Output of a DFT surrogate for known or invented materials (not calculations)

With ML-HSE06 with spin–orbit coupling, we obtain for the InGaAs (In fraction 0.8125)/In0.375Ga0.625As0.5Sb0.5 heterojunction grown on InP(001) (remark: this method failed a lab check) a barrier height for holes going from the first layer to the second layer of -0.44 eV.
With ML-HSE06 with spin–orbit coupling, we obtain for AlAs0.5Sb0.5/GaAs0.0625Sb0.9375 on In0.25Ga0.75Sb(001) (remark: this method failed a lab check) a barrier height for holes going from the first layer to the second layer of -0.56 eV.
Calculations on the AlGaAs (Al fraction 0.5625)/In0.3125Al0.5Ga0.1875As0.25P0.75 heterojunction grown on In0.125Al0.875As(001) with ML-HSE06 with spin–orbit coupling (remark: this method failed a lab check) yield a barrier height for holes going from the first layer to the second layer of 0.26 eV.
With ML-HSE06 with spin–orbit coupling, we obtain for Si0.03125Ge0.96875/Hg0.0625Mg0.9375Se on InP(110) (remark: this method failed a lab check) a barrier height for holes going from the first layer to the second layer of 2.21 eV.
Calculations on the Zn0.125Cd0.875S0.5Te0.5/Cd0.5625Mg0.4375S0.5625Se0.4375 heterojunction grown on InP(001) with ML-HSE06 with spin–orbit coupling (remark: this method failed a lab check) yield a barrier height for holes going from the first layer to the second layer of 1.14 eV.
With ML-HSE06 with spin–orbit coupling, we obtain for the SiGe (Ge fraction 0.875)/GaAs heterojunction grown on In0.125Al0.875As(001) (remark: this method failed a lab check) a barrier height for holes going from the first layer to the second layer of 0.49 eV.
With ML-HSE06 with spin–orbit coupling, we obtain for In0.1875Al0.625Ga0.1875P/GaAs0.125P0.875 on GaP(001) (remark: this method failed a lab check) a barrier height for holes going from the first layer to the second layer of -0.38 eV.
Calculations on the InGaAs (In fraction 0.4375)/GaSb heterojunction grown on GaSb(110) with ML-HSE06 with spin–orbit coupling (remark: this method failed a lab check) yield a barrier height for holes going from the first layer to the second layer of -0.43 eV.
With ML-HSE06 with spin–orbit coupling, we obtain for the SiGe (Ge fraction 0.375)/Si0.5Ge0.40625Sn0.09375 heterojunction grown on Si(001) (remark: this method failed a lab check) a barrier height for holes going from the first layer to the second layer of -0.36 eV.
Calculations on GaP/In0.5625Al0.4375As0.1875Sb0.8125 on InAs(001) with ML-HSE06 with spin–orbit coupling (remark: this method failed a lab check) yield a barrier height for holes going from the first layer to the second layer of -0.31 eV.
With ML-HSE06 with spin–orbit coupling, we obtain for the In0.25Al0.6875Ga0.0625N/InAlN (In fraction 0.125) heterojunction grown on AlN(0001) (remark: this method failed a lab check) a barrier height for holes going from the first layer to the second layer of 0.34 eV.
With ML-HSE06 with spin–orbit coupling, we obtain for the In0.25Al0.75As0.3125P0.6875/In0.5625Al0.3125Ga0.125P heterojunction grown on GaAs(001) (remark: this method failed a lab check) a barrier height for holes going from the first layer to the second layer of -0.05 eV.
Calculations on the In0.625Al0.375As0.5625P0.4375/In0.875Ga0.125As0.8125P0.1875 heterojunction grown on GaAs(110) with ML-HSE06 with spin–orbit coupling (remark: this method failed a lab check) yield a barrier height for holes going from the first layer to the second layer of -0.44 eV.
Calculations on In0.875Ga0.125As0.625P0.375/In0.5625Al0.4375As on ZnSe(001) with ML-HSE06 with spin–orbit coupling (remark: this method failed a lab check) yield a barrier height for holes going from the first layer to the second layer of 0.13 eV.
Calculations on the AlGaN (Al fraction 0.0625)/InGaN (In fraction 0.0625) heterojunction grown on In0.1875Al0.8125N(10−10) with ML-HSE06 with spin–orbit coupling (remark: this method failed a lab check) yield a barrier height for holes going from the first layer to the second layer of -0.14 eV.
Calculations on Zn0.5625Mg0.4375Se/AlAs0.875Sb0.125 on GaAs0.875Sb0.125(110) with ML-HSE06 with spin–orbit coupling (remark: this method failed a lab check) yield a barrier height for holes going from the first layer to the second layer of -1.20 eV.
With ML-HSE06 with spin–orbit coupling, we obtain for the In0.9375Al0.0625As0.1875P0.8125/GaPSb (Sb fraction 0.875) heterojunction grown on InP(110) (remark: this method failed a lab check) a barrier height for holes going from the first layer to the second layer of -1.07 eV.
Calculations on the InGaAs (In fraction 0.125)/AlAsSb (Sb fraction 0.875) heterojunction grown on GaSb(001) with ML-HSE06 with spin–orbit coupling (remark: this method failed a lab check) yield a barrier height for holes going from the first layer to the second layer of 0.20 eV.
Calculations on the AlGaN (Al fraction 0.1875)/In0.3125Al0.1875Ga0.5N heterojunction grown on Al0.9375Ga0.0625N(0001) with ML-HSE06 with spin–orbit coupling (remark: this method failed a lab check) yield a barrier height for holes going from the first layer to the second layer of -0.43 eV.
Calculations on the InGaAs (In fraction 0.5)/InGaAs (In fraction 0.1875) heterojunction grown on GaAs(110) with ML-HSE06 with spin–orbit coupling (remark: this method failed a lab check) yield a barrier height for holes going from the first layer to the second layer of 0.12 eV.
Calculations on the In0.6875Al0.3125As0.8125P0.1875/AlGaP (Al fraction 0.8125) heterojunction grown on AlAs0.125P0.875(001) with ML-HSE06 with spin–orbit coupling (remark: this method failed a lab check) yield a barrier height for holes going from the first layer to the second layer of 1.07 eV.
With ML-HSE06 with spin–orbit coupling, we obtain for In0.5Ga0.5As0.75Sb0.25/AlP on AlAs0.25P0.75(001) (remark: this method failed a lab check) a barrier height for holes going from the first layer to the second layer of 1.75 eV.
Calculations on the AlGaSb (Al fraction 0.375)/Si heterojunction grown on GaSb(001) with ML-HSE06 with spin–orbit coupling (remark: this method failed a lab check) yield a barrier height for holes going from the first layer to the second layer of 0.12 eV.
Calculations on In0.875Al0.125As0.875P0.125/MgSe on In0.875Al0.125As(001) with ML-HSE06 with spin–orbit coupling (remark: this method failed a lab check) yield a barrier height for holes going from the first layer to the second layer of 1.65 eV.